Surrogate-model predictions

Task: estimate the ML-HSE result for As on O's site next to a vacancy of O in alpha-Al2O3 [R-3c] (remark: shallow levels aren't counted).
Answer: E(-2/-3) - E_VBM 7.97 eV

Q: What does surrogate HSE give for As on O's site next to F on O's site in monoclinic HfO2 [P21/c] (remark: shallow levels aren't counted)?
A: The E(+4/+3) - E_VBM is 1.86 eV.

Task: estimate the ML-predicted HSE result for a Br-on-O substitution neighboring a Te-on-O substitution in α-quartz SiO2 [No. 154] (remark: shallow levels aren't counted).
Answer: E(+2/+1) - E_VBM 1.17 eV

Task: estimate the ML-HSE result for a Ga-on-C substitution neighboring a Ge-on-Si substitution in 4H-SiC [No. 186] (remark: shallow levels aren't counted).
Answer: E(+2/+1) - E_VBM 0.17 eV